As<sub>2</sub>Cd<sub>2</sub>Mg (space group P-3m1) was studied in ML-r2SCAN+rVV10 (remark: without LO-TO splitting), where its top zone-centre optical mode equals 207 1/cm. Within ML-r2SCAN+U, CdFe<sub>4</sub>O<sub>12</sub>V<sub>2</sub> (space group R3m) (remark: without LO-TO splitting) is found to have a top zone-centre optical mode of 906 1/cm. Within ML-r2SCAN+rVV10, LiP<sub>3</sub> (space group P3<sub>1</sub>12) (remark: without LO-TO splitting) is found to have a top zone-centre optical mode of 483 1/cm. C8H20Cl2CoO6 (space group P-1) was studied in ML-r2SCAN+rVV10 (remark: without LO-TO splitting), where its top zone-centre optical mode equals 3435 1/cm.